Surrogate-model predictions

[estimated r2SCAN+rVV10] IrO2(100) [P4_2/mnm]/HfN(100) [Fm-3m] interface: work of separation = 4.33 J/m²
[estimated r2SCAN+rVV10] Ir2Si(100) [Pnma]/Rh(100) [Fm-3m] interface: work of separation = 4.96 J/m²
[estimated r2SCAN+rVV10] P63/mmc Nb2AlC(0001) on I41/amd Sn(101): work of separation = 3.38 J/m²
[estimated r2SCAN+rVV10] Cd(0001) [P6_3/mmc]/Ba3V2O8(0001) [R-3m] interface (remark: this method failed a lab check: work of separation): work of separation = 0.48 J/m²
[estimated r2SCAN+rVV10] Cr2AlC(10-10) [P6_3/mmc]/Ag(100) [Fm-3m] interface: work of separation = 1.58 J/m²
[estimated r2SCAN+rVV10] interface between Ir(111) and fluorite-type BaF2(110) (remark: this method failed a lab check: a work of adhesion's change between two substrates): work of separation = 0.5 J/m²
[estimated r2SCAN+rVV10] P6/mmm LaGa2(10-11) on I4/mmm Pt2Si(101): work of separation = 2.51 J/m²
[estimated r2SCAN+rVV10] MgAg(110) [Pm-3m]/RbCaF3(110) [Pm-3m] interface (remark: this method failed a lab check: work of separation): work of separation = 0.74 J/m²
[estimated r2SCAN+rVV10] Cu6Sn5(110) [C2/c]/ScPt3(100) [Pm-3m] interface: work of separation = 3.42 J/m²
[estimated r2SCAN+rVV10] HoTl(110) [Pm-3m]/Lu2O3(110) [Ia-3] interface (remark: this method failed a lab check: work of separation): work of separation = 2 J/m²
[estimated r2SCAN+rVV10] Ba2NF(01-12) [R-3m]/Ge4As2Te7(0001) [R-3m] interface: work of separation = 0.49 J/m²
[estimated r2SCAN+rVV10] Cu3Au(111) on MoB2(10−14) (rhombohedral MoB2 structure) (remark: this method has passed no lab check, and failed one on pairs that react): work of separation = 2.89 J/m²